Machine-learning estimates, not calculations

Formula & Theory & Remark & Result \\
\hline
Fm-3m NdSb(100) on Fd-3m PrMg2(111) & estimated r2SCAN+rVV10 & - & work of separation (WoS) 1.5 J/m2 \\
W$_2$C(101) with an Al(111) overlayer & estimated r2SCAN+rVV10 & this method has passed no lab check, and failed one on pairs that react & interfacial cleavage energy 3.4 J/m2 \\
film of orthorhombic NiGe(001) on tetragonal Sr$_2$TiO$_4$(001) & estimated r2SCAN+rVV10 & this method failed a lab check: work of separation & work of separation (WoS) 1 J/m2 \\
Fd-3m YRh2(100) on P4/nmm PrSF(001) & estimated r2SCAN+rVV10 & this method failed a lab check: work of separation & work of separation (WoS) 1.8 J/m2 \\
film of L12 ThRh$_3$(111) on hexagonal Ta$_5$N$_6$(0001) & estimated r2SCAN+rVV10 & - & work of separation (WoS) 3.2 J/m2 \\
film of hexagonal Nb$_2$AlC(0001) on fcc Pt(111) & estimated r2SCAN+rVV10 & - & work of separation (WoS) 6.1 J/m2 \\
Pbam Bi2Al4O9(100) on F-43m GaAs(110) & estimated r2SCAN+rVV10 & - & work of separation (WoS) 0.6 J/m2 \\
film of hexagonal MoSe$_2$(0001) on rhombohedral RbTmO$_2$(0001) & estimated r2SCAN+rVV10 & - & work of separation (WoS) 0.3 J/m2 \\
film of hexagonal Dy(0001) on anti-ThCr2Si2-type Gd$_2$BiO$_2$(101) & estimated r2SCAN+rVV10 & - & work of separation (WoS) 2.1 J/m2 \\
Im-3m Li(110) on P4/nmm TaMoN(001) & estimated r2SCAN+rVV10 & - & work of separation (WoS) 1.6 J/m2 \\
film of tetragonal AlInAs$_2$(001) [zincblende (100)] on cubic MgAl$_2$O$_4$(100) & estimated r2SCAN+rVV10 & - & work of separation (WoS) 1.3 J/m2 \\
film of hexagonal Y$_5$Ge$_3$(10-10) on antifluorite Na$_2$Te(110) & estimated r2SCAN+rVV10 & this method failed a lab check: work of separation & work of separation (WoS) 1 J/m2 \\